Values estimated by a neural network (not calculations).

Cr3V on amorphous ZrO2 by ML-r2SCAN (remark: a learned potential made the glass; this method failed a lab check) → eWF 4.05 eV